Task: estimate the ML-r²SCAN+rVV10 result for monolayer InSe on W(110).
Answer: unrelaxed W_sep 4.2 J m⁻²